Calculated results with some random noise added

According to approximate HSE06, a vacant O site with one F atom in place of a host O atom as its nearest neighbour in HfO2 (space group Pca21) has a complex binding energy for total charge +3 of -0.49 eV.
At the approximate HSE06 level, N on C's site next to Ti on Si's site in 4H-SiC shows a pair binding energy for a Fermi level at the valence band's top of 0.52 eV.
At the approximate HSE06 level, the 1NN complex of Cu at an interstitial site with Ga occupying one Al site in alpha-Al2O3 (space group R-3c) shows a binding energy (positive if they attract) (between neutral defects) of 1.12 eV.
At the approximate HSE06 level, the B_Si-Mg_Si complex in β-Si3N4 (remark: the host may rearrange around B_Si–Mg_Si(+1)) shows a binding energy for B_Si(0) + Mg_Si(0) + h⁺ → B_Si–Mg_Si(+1) of 1.26 eV.
According to approximate HSE06, silicon substituting for zirconium beside lanthanum on the zirconium site in monoclinic ZrO2 (space group P21/c) (remark: the host may rearrange around La_Zr–Si_Zr(+1)) has a charge-conserving binding energy for La_Zr(0) + Si_Zr(+1) → La_Zr–Si_Zr(+1) of 1.31 eV.
According to approximate HSE06, Si occupying one Al site in the first coordination shell of B substituting for Al in wurtzite AlN (space group P63mc) has a binding energy (positive if they attract) (B_Al(+1) + Si_Al(+1) → B_Al–Si_Al(+2)) of -0.71 eV.
At the approximate HSE06 level, a Mo vacancy beside a P_S substitution in bulk 2H-MoS2 (remark: P_S–v_Mo(0) can rearrange into a lower defect; P_S–v_Mo can rearrange into a lower defect) shows a complex binding energy with E_F at the valence band's top of 1.52 eV.
At the approximate HSE06 level, Sc at a Hf site paired with W substituting for Hf in HfZrO4 (space group Pc) (an ordered alloy) shows a binding energy of the -1 complex of 0.09 eV.
At the approximate HSE06 level, a nearest-neighbor pair of a hydrogen atom at an interstitial site and iron on the gallium site in wurtzite GaN shows a neutral binding energy of 2.03 eV.
According to approximate HSE06, C on O's site next to C on O's site in bixbyite In2O3 (remark: C_O–C_O(+6) may not be converged; the host may rearrange around C_O(+4); a level of C_O–C_O may be missing) has a complex binding energy, C_O(+2) + C_O(+4) → C_O–C_O(+6) of -0.71 eV.
According to approximate HSE06, the nearest-neighbour configuration of Ga at a site normally held by Si and the P_Si substitutional defect in α-quartz SiO2 (remark: the host may rearrange around Ga_Si–P_Si(-2)) has an association energy for Ga_Si(-1) + P_Si(-1) → Ga_Si–P_Si(-2) of -0.31 eV.
At the approximate HSE06 level, Cl at a site normally held by O with a single Be atom replacing Ga as its nearest neighbour in β-Ga2O3 shows a pair binding energy for a Fermi level at the host's own trapped hole's level of 0.25 eV.